Approximate values: calculated results with some random noise added.

The entry for Zn-doped Ni at 700 K records the approximate r²SCAN grain boundary segregation free energy as about -0.02 eV.
Approximate r²SCAN interfacial segregation energy relative to bulk Si0.5Ge0.5 for Mg in place of Ge or Si at the interface of Si0.5Ge0.5 on Ge(001) (0.78×10¹⁴ per cm²) (remark: the alloy is an ordered stand-in): -0.4 eV.
Within the approximate HSE06 approximation, the metastable trap depth Ec − Et (3-/4-) for the calcium-barium pair (Ca(Hf)–Ba(Hf)) in m-hafnium dioxide takes the value about 3.65 eV.
We report the approximate HSE06 + spin-orbit coupling electron barrier from In0.1875Al0.8125As0.625Sb0.375 into AlAs0.3125Sb0.6875 for In0.1875Al0.8125As0.625Sb0.375/AlAs0.3125Sb0.6875 on AlAs0.375Sb0.625(001) as 0.1 eV.
If you need the upper bound to the energy barrier for migration in three dimensions for C(i) diffusion in fluorite-type calcium difluoride (q=-2, unpaired electrons: 2) (remark: In r2SCAN a form with the displaced host atom further from the guest, or the host further rearranged, lies up to 0.3 eV below the lowest compact form), approximate r²SCAN gives about 0.52 eV.
For CdTe(110) [F-43m] deposited on HgCdO2(100) [C2/m], the electron barrier from HgCdO2 into CdTe at the approximate r2SCAN+rVV10 with HSE06 band edges level of theory is 0.52 eV.
In approximate r²SCAN, the E_bind (isolated defects minus complex) for Ca(Ga)[+] + Mg(Ga)[0] -> (Ca(Ga)–Mg(Ga))[+] associated with the magnesium-calcium pair (Mg(Ga)–Ca(Ga)) in beta-gallia (C2/m) (remark: the host may rearrange around Ca_Ga–Mg_Ga(+1)) is 1.04 eV.
Method: approximate HSE06; property: E_bind (isolated defects minus complex) for neutral pair from neutral constituents; structure: the carbon-boron pair (C(i)–B(Si)) in c-elemental silicon; value: 2.02 eV.
Turning to LiC(011) [Immm] deposited on Ga2O3(01-12) [R-3c], the approximate r2SCAN+rVV10 with HSE06 band edges hole barrier from LiC into Ga2O3 amounts to about 0.0 eV.
[approximate r2SCAN+rVV10 with HSE06 band edges] The hole barrier from K2HgO2 into PdF4 for K2HgO2(001) [I4/mmm] deposited on PdF4(010) [Fdd2] is about 1.38 eV.
The approximate HSE06 electron barrier from In0.5Ga0.5As into In0.5Al0.5As for the In0.5Al0.5As/In0.5Ga0.5As(001) interface is 0.62 eV.
Turning to BAs(110) [F-43m] covered by Ca4P2O(001) [I4/mmm], the approximate r2SCAN+rVV10 work of separation W_sep amounts to about 0.62 J/m2.
The hole barrier from In0.375Al0.625As0.6875P0.3125 into GaAs obtained with approximate HSE06 + spin-orbit coupling for the In0.375Al0.625As0.6875P0.3125/GaAs heterojunction on a (001) GaAs substrate is about -0.41 eV.
Approximate HSE06 puts the E_bind (isolated defects minus complex) for neutral pair from neutral constituents for the zirconium-lanthanum pair (Zr(Hf)–La(Hf)) in orthorhombic hafnium dioxide (HfO2) (Pca21) at about -0.33 eV.
Estimated E_bind (isolated defects minus complex) for neutral pair from neutral constituents for the hydrogen-vacancy pair (H(i)–V(Ca)) in cubic calcium difluoride (CaF2) (Fm-3m) (remark: the host may rearrange around v_Ca(0)) (approximate HSE06): about 6.30 eV.
